Properties predicted by machine learning (not simulated directly):

According to ML-r²SCAN+rVV10, Br8 Cs1 Ga2 Tl1 [No. 148] (remark: without LO-TO splitting) has an ω_max(Γ) of 263 cm-1. According to ML-DFT-r2SCAN, Ba2 Br1 Cl1 F2 [No. 99] (remark: without LO-TO splitting) has an ω_max(Γ) of 266 cm-1. At the ML-r²SCAN+rVV10 level, ordered Rb0.375Na0.625Br [No. 8] (remark: without LO-TO splitting) shows an ω_max(Γ) of 179 cm-1. At the ML-r²SCAN+U level, Cu13 Ti7 [No. 2] (remark: without LO-TO splitting) shows an ω_max(Γ) of 305 cm-1. At the ML-r²SCAN+rVV10 level, Hf13 S24 [No. 2] (remark: without LO-TO splitting) shows an ω_max(Γ) of 381 cm-1. At the ML-r²SCAN+U level, Fe3Ni3Bi2O12 [P6522] (remark: without LO-TO splitting) shows an ω_max(Γ) of 628 cm-1. According to ML-r²SCAN+rVV10, kesterite copper zinc tin sulfide (remark: without LO-TO splitting) has an ω_max(Γ) of 344 cm-1. According to ML-PBEsol+U, Ca1 Cr1 O7 P2 [No. 9] (remark: without LO-TO splitting) has an ω_max(Γ) of 1179 cm-1. According to ML-DFT-r2SCAN, Cu1 F1 O4 P1 Sr1 [No. 19] (remark: without LO-TO splitting) has an ω_max(Γ) of 1105 cm-1. At the ML-DFT-r2SCAN level, Hf1 Hg1 O3 [No. 166] (remark: without LO-TO splitting) shows an ω_max(Γ) of 757 cm-1. According to ML-r²SCAN+rVV10, germanium monoselenide (GeSe) [No. 62] (remark: without LO-TO splitting) has an ω_max(Γ) of 240 cm-1. According to ML-DFT-r2SCAN, Cs1 Cu1 O12 U2 V2 [No. 1] (remark: without LO-TO splitting) has an ω_max(Γ) of 956 cm-1. According to ML-r²SCANh, barium gallate (BaGa2O4) [No. 14] (remark: without LO-TO splitting) has an ω_max(Γ) of 800 cm-1. At the ML-r²SCAN+U level, Mo1 P4 S12 [No. 2] (remark: without LO-TO splitting) shows an ω_max(Γ) of 644 cm-1. At the ML-r²SCANh level, Mo1 O6 Rb1 Ta1 [No. 15] (remark: without LO-TO splitting) shows an ω_max(Γ) of 889 cm-1. According to ML-r²SCAN+U, Zr6Ti2Mn6O25 [P21/m] (remark: without LO-TO splitting) has an ω_max(Γ) of 781 cm-1. At the ML-DFT-r2SCAN level, Ba2Mg3Sn4 [Cmcm] (remark: without LO-TO splitting) shows an ω_max(Γ) of 251 cm-1. According to ML-PBEsol+U, NaYCo2F8 [Cmmm] (remark: without LO-TO splitting) has an ω_max(Γ) of 492 cm-1. According to ML-DFT-HSE06, Ca3 Np1 O6 [No. 148] (remark: without LO-TO splitting) has an ω_max(Γ) of 717 cm-1. At the ML-DFT-r2SCAN level, Sr2V2O7 [R3] (remark: without LO-TO splitting) shows an ω_max(Γ) of 920 cm-1. At the ML-DFT-r2SCAN level, Ir1 La3 O6 [No. 148] (remark: without LO-TO splitting) shows an ω_max(Γ) of 587 cm-1. At the ML-r²SCAN+rVV10 level, P2 Pt2 Se1 Si1 [No. 2] (remark: without LO-TO splitting) shows an ω_max(Γ) of 526 cm-1. At the ML-r²SCAN+U level, F1 Mn1 O1 [No. 74] (remark: without LO-TO splitting) shows an ω_max(Γ) of 708 cm-1. At the ML-DFT-r2SCAN level, ZnAl3SiN5 [P2221] (remark: without LO-TO splitting) shows an ω_max(Γ) of 905 cm-1. At the ML-r²SCAN+U level, Cu5Nb2O10 [P21/c] (remark: without LO-TO splitting) shows an ω_max(Γ) of 817 cm-1. At the ML-r²SCAN+U level, Ca3 Co1 Rh1 S6 [No. 2] (remark: without LO-TO splitting) shows an ω_max(Γ) of 359 cm-1. At the ML-DFT-r2SCAN level, Mn3 Ti1 W1 Zr1 [No. 187] (remark: without LO-TO splitting) shows an ω_max(Γ) of 336 cm-1. According to ML-r²SCAN+rVV10, Ag3 Bi1 Se3 [No. 148] (remark: without LO-TO splitting) has an ω_max(Γ) of 169 cm-1. At the ML-DFT-r2SCAN level, B2 Co2 Sr1 [No. 139] (remark: without LO-TO splitting) shows an ω_max(Γ) of 623 cm-1. At the ML-r²SCAN+rVV10 level, Ge1 K2 S1 Se2 [No. 36] (remark: without LO-TO splitting) shows an ω_max(Γ) of 383 cm-1. According to ML-DFT-r2SCAN, Al1 K1 O8 S2 [No. 130] (remark: without LO-TO splitting) has an ω_max(Γ) of 1296 cm-1. At the ML-r²SCAN+rVV10 level, Cd1 Li1 Sb1 [No. 216] (remark: without LO-TO splitting) shows an ω_max(Γ) of 250 cm-1.